Machine-learning estimates, not calculations

Task: estimate the ML-predicted r2SCAN+rVV10 result for R-3m SnSb2Te4(0001) on Pnma Cd2GeAs4(100).
Answer: work of interfacial separation 0.39 J/m2

Q: What does ML-predicted r2SCAN+rVV10 give for I4/mmm TiAl3(112) on Pmmn RuB2(110)?
A: The work of interfacial separation is 3.69 J/m2.